# ML estimates for known or invented materials (not simulated directly)

A (0001) slab of Cu3TiSb2 in P-3m1, #164 was studied in ML-r²SCAN, where its work function equals 4.50 eV.
Zirconium substituting for scandium in ScBiO3 in C2/c, #15 (in the growth regime where the defect forms most readily) was studied in ML-r2SCAN with HSE06 band edges (remark: further charges may be stable), where its formation energy with Fermi level in mid gap equals -0.23 eV.
Ba4PbS5 in I4 was studied in ML-r2SCAN+rVV10, where its hole mass equals 1.45 m_e.
Within ML-r2SCAN+rVV10, averaged at 300 K, InBi3B4O12 in P3m1, #156 is found to have a mean hole mass of 2.51 mₑ.
P41212 TeO2(100) on I-42m Cu2ZnSiTe4(001) was studied in ML-r2SCAN+rVV10 (remark: this method failed a lab check), where its work of separation equals 0.47 J/m².
Within ML-r2SCAN+rVV10, non-crystalline As50Se34Sb16 (remark: a learned potential made the glass) is found to have a formation energy of 0.01 eV/atom.
Within ML-r2SCAN+rVV10, non-crystalline Si0.5Ca0.32Mg0.18O1.33N0.12 (remark: a learned potential made the glass) is found to have a Young's modulus of 87 GPa.
the Cu(100) [Fm-3m]/SrZn2As2(0001) [P-3m1] interface was studied in ML-r2SCAN+rVV10 with HSE06 band edges (remark: this method failed a lab check), where its electron barrier equals 0.58 eV.
A missing sodium atom in Bi2ScNaK2 in Ibam, #72 was studied in ML-r2SCAN with HSE06 band edges (remark: further charges may be stable), where its transition level above valence band (+1/0) equals 0.01 eV.
a-Al2O3 with a CrSr metal gate was studied in ML-r²SCAN (remark: a learned potential made the glass), where its unrelaxed work of separation equals 2.36 J/m².
Mo2V5CaO12 in P2_1, #4 was studied in ML-r2SCAN+U, with HSE06's ε∞, where its static dielectric constant equals 17.7.
A missing sulfur atom in Ba2SiO2S2 in P2_1/m, #11 was studied in ML-DD-RSH-CAM (remark: further charges may be stable), where its transition level above valence band (0/-1) equals 5.13 eV.
Ag6AsPS8 in C2/m, #12 was studied in ML-r²SCAN, where its estimated band gap equals 0.91 eV.
Within ML-r2SCAN+rVV10 with HSE06 band edges, the WS2(0001) [P6_3/mmc]/ZnS(10-10) [P6_3mc] [4H polytype] heterojunction is found to have a valence offset (film less substrate) of 1.05 eV.
Within ML-HSE06+SOC, the junction between Cd0.8125Zn0.1875Te and MgTe0.9375Se0.0625, coherently strained to (001)-oriented CdTe (remark: this method failed a lab check) is found to have an electron barrier from the first layer into the second of 0.87 eV.
HfMo2/6H-SiC(000-1) was studied in ML-r2SCAN with HSE06 band edges (remark: this method failed a lab check), where its electron barrier equals 1.36 eV.
Within ML-r²SCAN, dilute-limit Ni incorporation in Cu in P6_3/mmc, #194 is found to have a heat of solution from its element of 0.13 eV.
Al2Ni2ScLa2N3 in I4/mmm, #139 was studied in ML-r²SCAN, where its formation energy equals -1.19 eV/atom.
a-Dy2O3 deposited on single-layer WSe2 was studied in ML-r2SCAN with hybrid band edges (remark: a learned potential made the glass; this method failed a lab check; 4f levels left out), where its electron barrier equals 2.51 eV.
The Ti–Ir antisite pair in Al5Ir6Ti in Immm, #71 (charge: 0) was studied in ML-r²SCAN, where its energy to exchange two nearby atoms equals 1.68 eV.
the junction between SrSn0.75Zr0.25O3 and SrSn0.25Zr0.75O3, coherently strained to (001)-oriented KNbO3 was studied in an ML model of a dielectric-dependent hybrid+SOC (remark: this method failed a lab check), where its hole barrier from the first layer into the second equals -0.09 eV.
Within ML-r²SCAN, a (11-22) slab of Ti3Y2Ge3 in P6_3/mcm, #193 is found to have a work function of 3.55 eV.
Within ML-r²SCAN, InAlLa3As3P14 in Cc, #9 is found to have a mean lattice thermal conductivity with one isotope of each element at 300 K by the Boltzmann equation in r2SCAN of 2.19 W/(m K).
Within ML-r²SCAN, Zr2PO2N3 in Cmcm, #63 is found to have an electronic permittivity by r2SCAN of 5.76.
non-crystalline Ta2O5-TiO2-HfO2 (31.2 mol% TiO2 and 27 mol% HfO2, balance Ta2O5) was studied in ML-r2SCAN+rVV10 (remark: a learned potential made the glass), where its Young's modulus equals 104 GPa.
Ga31ScO48 in R3, #146 was studied in ML-HSE (remark: without LO-TO splitting), where its highest zone-center phonon equals 751 cm-1.
Within ML-r²SCAN, SnTi7Zn16O32 in C2/m, #12 is found to have a shear modulus of 55 GPa.
Within ML-HSE, Si8GeC9 in Cmmm, #65 is found to have an estimated band gap of 2.25 eV.
Within ML-r2SCAN+rVV10, NdSe2 in P4/nmm, #129 (remark: without LO-TO splitting) is found to have a highest zone-center phonon of 205 cm-1.
Li(110) in contact with monoclinic tungsten trioxide-type WO3(010) was studied in ML-r2SCAN+rVV10 with HSE06 band edges, where its electron barrier equals -0.08 eV.
a-Nb0.8Mg0.2O2.2 deposited on 4H-SiC was studied in ML-r2SCAN with hybrid band edges (remark: a learned potential made the glass; this method failed a lab check), where its electron barrier equals -0.14 eV.
Within ML-r²SCAN, Rh/diamond(111) is found to have an interface energy of 3.33 J/m².